Surrogate-model predictions

With estimated r2SCAN+rVV10, we obtain for delafossite PtCoO2(01-12)/cubic HoTl(110) a W_sep of 3.14 J/m2.

Calculations on orthorhombic LaRh(111)/orthorhombic YSi(010) with estimated r2SCAN+rVV10 yield a W_sep of 1.79 J/m2.

Calculations on rhombohedral KLaS2(0001)/trigonal SnS2(0001) with estimated r2SCAN+rVV10 yield a W_sep of 0.3 J/m2.

Calculations on CsCl-type SmRh(110)/α-Ti2Se(100) with estimated r2SCAN+rVV10 yield a W_sep of 2.88 J/m2.

With estimated r2SCAN+rVV10, we obtain for hexagonal Ru2B3(10-12)/β′-NbRu(101) a W_sep of 5.49 J/m2.

Calculations on P-62m Pt2Ge(10-10) on I4/mmm WSi2(101) with estimated r2SCAN+rVV10 yield a W_sep of 3.4 J/m2.

With estimated r2SCAN+rVV10, we obtain for P63/mmc AgAlO2(10-10) on Pbcm CaNb2O4(100) a W_sep of 1.63 J/m2.

With estimated r2SCAN+rVV10, we obtain for B2 YAg(110)/monoclinic Lu2WO6(100) (remark: this method failed a lab check: work of separation) a W_sep of 1.82 J/m2.